Estimates from a network trained on simulations for possibly hypothetical materials

Within ML-DFT-r2SCAN, SrNiZn$_{11}$ in #12 is found to have a real relative permittivity (n² − k²) at 633 nm of -11.